Estimates, from a fitted model

titanium iron copper selenide (Ti4FeCu3Se12) exhibits an ML-estimated Vickers hardness of 1.37 GPa.

the Zn-Ni-Ag compound Zn9Ni10Ag exhibits an ML-estimated Vickers hardness of 7.2 GPa.

V2Si0.9009Ge0.0091C (P63/mmc) exhibits an ML-estimated Vickers hardness of 5.5 GPa.

cerium tantalum nitride (Ce2Ta3N7) exhibits an ML-estimated Vickers hardness of 18.4 GPa.